# ML estimates for real and hypothetical materials (not simulated directly)

crystal	space group	method	estimated E_gap [eV]
PbSiO4	I41/amd, #141	ML-HSE06	1.8
Fe-Ni-Co compound Fe2NiCo	P4mm, #99	ML-HSE06	0.0